Calculated results with some random noise added

crystal, space group, system, theory, remark, result
litharge-type SnO, -, V_O vacancy beside an In atom occupying a Sn site, approximate HSE06, -, Fermi-level-dependent binding energy at the conduction band's bottom 0.18 eV
bixbyite In2O3, -, nearest-neighbour pair of Sn occupying one In site and F at an interstitial site, approximate HSE06, F_i can rearrange into a lower defect, binding energy of the neutral pair 1.9 eV
4H-SiC, P63mc, C_Si-O_i pair, approximate HSE06, C_Si–O_i(+1) can rearrange into a lower defect; C_Si–O_i can rearrange into a lower defect, transition level below conduction band (+1/0) 1.96 eV
"Hf0.5Zr0.5O2 in hafnia's polar orthorhombic form, with Hf and Zr in alternate (001) planes", -, 1NN complex of the F_O substitutional defect with an extra H atom between lattice sites, approximate HSE06, -, reaction energy gain for F_O(-1) + H_i(-1) → F_O–H_i(-2) 0.77 eV
Si2N2O, Cmc21, interstitial H beside N substituting for O, approximate HSE06, -, binding energy of the pair in charge state +1 0.89 eV
BN, F-43m, 1NN complex of the O_N substitutional defect with one Si atom in place of a host B atom, approximate HSE06, -, transition level above valence band (+2/0) 3.9 eV
quartz (SiO2), P3221, Ge_Si-V_Si complex, approximate HSE06, Ge_Si–v_Si(-4) has rearranged away from the named sites; Ge_Si–v_Si(-4) may not be converged; Ge_Si–v_Si can rearrange into a lower defect; v_Si(-4) may not be converged, binding energy (positive if they attract) (Ge_Si(0) + v_Si(-4) → Ge_Si–v_Si(-4)) 1.05 eV
beta-Ga2O3, -, "hafnium substituting for gallium next to an extra, interstitial oxygen atom", approximate HSE06, -, binding energy (positive if they attract) (between neutral defects) 2.31 eV
cuprite Cu2O, -, nearest-neighbor pair of N at an O site and substitutional Mg on the Cu sublattice, approximate HSE06, Mg_Cu–N_O(0) has rearranged away from the named sites, binding energy (positive if they attract) (between neutral defects) 2.31 eV
HfO2, Pca21, Al_Hf-V_O pair, approximate HSE06, -, "+1/0 level, VBM-referenced 4.16 eV"
rutile GeO2, P42/mnm, one H atom in an interstitial position as a nearest neighbour of As at a site normally held by Ge, approximate HSE06, -, binding energy of the pair in charge state +2 -0.21 eV
monoclinic ZrO2, -, Pd_int carrying total charge 0, approximate HSE06, -, long-range migration barrier (within the (1 0 0) plane) 2.35 eV
MgO, Fm-3m, F substituting for O and a single Na atom replacing Mg side by side, approximate HSE06, -, charge-neutral pair binding energy 6.91 eV
wurtzite GaN, -, F_i-F_i complex, approximate HSE06, the host may rearrange around F_i–F_i(+2); a lower state of F_i–F_i(+2) may be missing; the host may rearrange around F_i–F_i(+1), +2/+1 level relative to the VBM 1.08 eV
"zircon, ZrSiO4", -, F occupying one O site immediately neighbouring the La-on-Zr substitution, approximate HSE06, -, defect-pair binding energy for F_O(+1) + La_Zr(0) → F_O–La_Zr(+1) 0.04 eV
alpha-Al2O3, -, Ca_Al-V_O complex, approximate HSE06, -, transition level above valence band (+1/0) 3.92 eV
HfSiO4, I41/amd, first-neighbour pair formed by a single P atom replacing Si and the Si_Hf substitutional defect, approximate HSE06, -, thermodynamic +1/0 level above the valence band 4.53 eV
wurtzite AlN, P63mc, complex of C at a N site and Li on the Al site, approximate HSE06, C_N–Li_Al(+4) can rearrange into a lower defect; C_N–Li_Al(+4) may not be converged; C_N–Li_Al(+3) can rearrange into a lower defect; C_N–Li_Al can rearrange into a lower defect, energy of the +4/+3 transition below the conduction band bottom 4.4 eV
anatase TiO2, -, nearest-neighbor pair of a N_O substitution and Mg substituting for Ti, approximate HSE06, -, binding energy of the complex formed via Mg_Ti(-2) + N_O(+2) → Mg_Ti–N_O(0) 0.54 eV
silicon, -, tellurium on the silicon site beside substitutional nitrogen on the silicon sublattice, approximate HSE06, -, pair binding energy for a Fermi level at the conduction band's bottom 2.01 eV
InGaZnO4, P2/m, "diffusing Cr interstitials carrying total charge +3, ordered crystalline, unpaired electrons: 3", approximate r2SCAN, "r2SCAN's barrier changed by +0.41 eV from the smaller supercell to the larger, so it may not be converged in the cell's size", diffusion barrier (along [0 1 0]) 1.77 eV
hcp Ti, -, F_int, approximate r2SCAN, -, migration enthalpy (in all three dimensions) 1.44 eV
β-Si3N4, -, substitutional Mg on the Si site next to the Al-on-Si substitution, approximate HSE06, -, energy gain upon Al_Si(0) + Mg_Si(0) → Al_Si–Mg_Si(0) 0.53 eV
zinc-blende ZnS, F-43m, complex of an Ag atom occupying a Zn site and a missing S atom, approximate HSE06, -, charge-neutral pair binding energy 1.24 eV